Values estimated by a neural network for real and hypothetical materials:

- Ni$_{3}$Sn$_{4}$(100)/MgAl$_{2}$C$_{2}$(0001) junction: ML-r2SCAN+rVV10 (remark: this method failed a lab check) work of separation 1.93 J/m²
- BeCdSe$_{2}$ (I$\bar{4}$2d), In at the Se position ($\mathrm{In_{Se}}$): an ML model of the study of a defect (r2SCAN, against HSE06's band edges, with one trapped carrier's self-interaction removed) (remark: further charges may be stable) defect's formation energy in mid-gap, under the growth that favours it 2.67 eV
- Br$_{8}$K$_{2}$La (P2$_{1}$2$_{1}$2$_{1}$): ML-r2SCAN+rVV10 formation energy -1.54 eV/atom
- N$_{3}$NbSr$_{2}$ (C2/c), S at the N position ($\mathrm{S_{N}}$): ML-r2SCAN with HSE06 band edges (remark: further charges may be stable) transition level above valence band (+1/0) 2.37 eV
- interface of In$_{0.25}$Al$_{0.75}$As$_{0.375}$P$_{0.625}$ with AlP (substrate: InP(001)): ML-HSE06 + spin-orbit coupling (remark: this method failed a lab check) hole barrier from the first layer into the second 0.15 eV
- Sr2CrF8 (C2/m): ML-r2SCAN+U (remark: without LO-TO splitting) highest zone-center phonon 652 cm-1
- Li4InGa3Sn4Te16 (I-4): ML-r2SCAN+rVV10 predicted band gap 1.22 eV
- Sr12Fe14O33 (I-4): ML-PBE0 electronic permittivity 3.88